{"formula": "ScPd2Au", "sg": "Pmmn", "case": "(011) surface", "xc": "ML-r2SCAN+rVV10", "surface energy [J/m2]": 1.76}
{"formula": "Ho3In5", "sg": "Cmcm", "case": "(010) surface", "xc": "ML-RPBE", "energy of oxygen adsorption with the revised Perdew–Burke–Ernzerhof (RPBE) functional [eV]": -1.80}
{"formula": "Ca3ZrSi", "sg": "C2/m", "xc": "ML-DFT-r2SCAN", "formation energy per atom [eV atom⁻¹]": -0.20}
{"formula": "W2Cs2O7", "sg": "Cmce", "xc": "ML-r2SCAN+U", "shear modulus G [GPa]": 12.9}
{"formula": "ScPt on AlAs(001)", "xc": "ML-r2SCAN with HSE06 band edges", "remark": "this method failed a lab check", "barrier height ΦBn [eV]": 0.63}
{"formula": "bilayer FeI2", "xc": "ML-r2SCAN+rVV10", "remark": "this method failed a lab check", "work of separation W_sep [J/m2]": 0.216}
{"formula": "amorphous As32Al8Te60", "xc": "ML-r2SCAN+rVV10", "remark": "a learned potential made the glass", "Young's modulus [GPa]": 20.6}
{"formula": "amorphous Ge22Si24Te54", "xc": "ML-r2SCAN+rVV10", "remark": "a learned potential made the glass", "formation energy E_f [eV atom⁻¹]": 0.06}
{"formula": "amorphous La79C21 (2.199 g/cc)", "xc": "ML-DFT-r2SCAN", "remark": "a learned potential made the glass", "dielectric constant κ (static)": 18.1}
{"formula": "Ti4Bi2O11", "sg": "C2/c", "case": "Tl replacing Bi", "xc": "an ML model of the study of a defect (r2SCAN, against HSE06's band edges)", "remark": "further charges may be stable", "defect formation energy at mid-gap under the most favorable growth conditions [eV]": 0.86}
{"formula": "ThSr2Te4", "sg": "P21/m", "xc": "ML-DFT-HSE06", "estimated bandgap energy [eV]": 1.30}
{"formula": "Rh2GeO4F2 (100)", "sg": "Pnma", "case": "from the bulk band edges", "xc": "ML-DFT-r2SCAN", "ionisation energy [eV]": 6.89}
{"formula": "Ni(001) on a B-terminated AlB2(0001) substrate", "xc": "ML-r2SCAN+rVV10", "remark": "this method failed a lab check", "W_sep [J/m2]": 4.74}
{"formula": "film of crystalline TaAlN2 on Al2O3, with 4.5 interfacial O atoms per nm²", "xc": "ML-DFT-r2SCAN", "remark": "a learned potential made the glass; this method failed a lab check", "effective metal work function [eV]": 4.25}
{"formula": "Pt3Bi2Te2", "sg": "I422", "xc": "ML-DFT-PBEsol", "shear modulus G [GPa]": 17.9}
{"formula": "Mo6WTa", "sg": "P4/mmm", "xc": "ML-r2SCAN+rVV10", "incompressibility [GPa]": 277}
{"formula": "RaTe2O6", "sg": "Cmcm", "xc": "ML-DFT-r2SCAN", "hole effective mass mh* [m_e]": 2.22}
{"formula": "ErAu on top of 6H-SiC(0001)", "xc": "ML-r2SCAN with HSE06 band edges", "remark": "this method failed a lab check; 4f levels left out", "barrier height ΦBn [eV]": 1.22}
{"formula": "amorphous As60Ga8Se24Te8", "xc": "an ML model of a learned potential", "mass density (ρ) [g/cm^3]": 4.68}
{"formula": "amorphous Si8Te92", "xc": "an ML model of a learned potential", "mass density (ρ) [g/cm^3]": 5.50}
{"formula": "La4BPSe6O4", "sg": "Pbcn", "xc": "ML-DFT-r2SCAN", "shear modulus G [GPa]": 27.7}
{"formula": "YZn(100) contact on trigonal SiO2(01-11)", "xc": "ML-r2SCAN+rVV10 with HSE06 band edges", "remark": "this method failed a lab check", "barrier height ΦBn [eV]": 2.16}
{"formula": "Zn3Ag6Sn3Te8Se4", "sg": "Pmn21", "case": "(010) surface", "xc": "ML-r2SCAN+rVV10", "ionisation energy [eV]": 5.18}
{"formula": "RhHo2Si2", "sg": "C2/m", "xc": "ML-DFT-r2SCAN", "shear modulus G [GPa]": 69}
{"formula": "amorphous Si44Mg38Fe18 oxide", "xc": "ML-r2SCAN+rVV10", "remark": "a learned potential made the glass", "Young's modulus [GPa]": 92}
{"formula": "ZnYCsO3", "sg": "P1", "xc": "ML-r2SCAN+rVV10", "remark": "without LO-TO splitting", "maximum zone-center phonon frequency (no LO-TO splitting) [cm⁻¹]": 630}
{"formula": "FeNi3(110) contact on RbCl(110)", "xc": "ML-r2SCAN+rVV10 with HSE06 band edges", "remark": "this method failed a lab check", "barrier height ΦBn [eV]": 1.72}
{"formula": "TiSiLa3", "sg": "C2/m", "xc": "ML-r2SCAN+rVV10", "formation energy per atom [eV atom⁻¹]": -0.28}
{"formula": "ZnLiNaSe2", "sg": "P3m1", "xc": "ML-DFT-r2SCAN", "high-frequency dielectric constant ε∞ (r2SCAN)": 5.24}
{"formula": "Sr2MgS3", "sg": "Pnma", "xc": "ML-DFT-HSE06", "high-frequency dielectric constant": 4.34}
{"formula": "Sc3In5Ni2Se14", "sg": "P-3m1", "xc": "ML-r2SCAN+rVV10", "me* [m_e]": 0.99}
{"formula": "Cd4HfSn3O12", "sg": "P21/c", "case": "(10-4) surface", "xc": "ML-DFT-r2SCAN", "surface energy [J/m2]": 1.36}